All values below are estimates from a machine-learned model of what the named method would give, not calculations or measurements. Some random noise has been added.

Note on Au(001) on Al-ended 211 MAX-type Nb2AlC(0001) with 4.0e14 atoms/cm² of hydrogen trapped beneath the film (remark: this method has passed no lab check, and failed one on pairs that react): relaxed separation work with estimated r²SCAN+rVV10 is 3.1 J m⁻².
Entry for a layer of W(110) on a substrate of B-ended aluminium diboride-type HfB2(0001) with magnesium at an areal density of 8.2 nm^-2 sandwiched between them (remark: not checked against measurements): estimated DFT-r2SCAN relaxed adhesion energy (work per area to split the interface, minimized over which surface keeps the impurity) = about 2.4 J m⁻².
With the estimated DFT-r2SCAN functional, the relaxed film-substrate work of separation for the Nb(110)-on-ZrO2(100) (polar orthorhombic hafnia type) interface carrying fluorine at a coverage of 0.60 ML (remark: not checked against measurements) works out to 1.5 J m⁻².
For a system consisting of tugarinovite-type MoO2(100) coated with Pd(001), with 9.7 atoms of aluminum per square nanometre at the boundary (remark: this method has passed no lab check, and failed one on pairs that react), the estimated r²SCAN+rVV10 interfacial work of separation (both surfaces relaxed, impurity retained by the one that binds it more strongly) is 2.4 J m⁻².
Density functional theory with estimated DFT-r2SCAN puts the work of separation after relaxation for Pd(001) on cubic perovskite-type SrMoO3(110) with an amount of oxygen equivalent to 0.92 ML trapped beneath the film (remark: not checked against measurements) at about 1.4 J m⁻².
Question: For the Rh(111)/Pt-ended delafossite-type PtCoO2(0001) junction incorporating oxygen impurities at 1.0e15 cm⁻² (remark: not checked against measurements), what is the separation energy per unit area (after relaxation, impurity kept on the side that minimizes the energy) in estimated DFT-r2SCAN? Answer: 2.6 J m⁻².
What does estimated DFT-r2SCAN give for the work of separation after relaxation of an overlayer of Rh(001) on orthorhombic perovskite-type LaScO3(100) with oxygen at 1.08 monolayer coverage at the buried interface (remark: not checked against measurements)? about 0.7 J m⁻².
We consider NiAl(110) in contact with anti-CdI2-type Ta2C(01-12) across an interface containing 0.50 ML of fluorine (remark: this method has passed no lab check, and failed one on pairs that react), for which the estimated r²SCAN+rVV10 interfacial work of separation is 1.17 J m⁻².
For the interface between NiAl(110) and Al-ended 211 MAX-type Ti2AlC(0001) containing 4.5e14 atoms/cm² of oxygen (remark: not checked against measurements), we find the estimated DFT-r2SCAN work of adhesion (energy per area to part the interface into relaxed surfaces, leaving the impurity where the energy is lower) to be 1.9 J m⁻².
As for the Ir(111)/Sr-ended orthorhombic perovskite-type SrHfO3(010) interface with phosphorus at a coverage of 2/3 ML (remark: this method failed a lab check: a work of adhesion's change between two substrates), the relaxed film-substrate work of separation with estimated r²SCAN+rVV10 comes out at about 0.69 J m⁻².
Property: relaxed separation energy per unit area; system: Cu(001) on fluorite-type CaF2(111) with 13.1 atoms of magnesium per square nanometre trapped beneath the film (remark: this method failed a lab check: a work of adhesion's change between two substrates); estimated r²SCAN+rVV10 value: about 0.5 J m⁻².
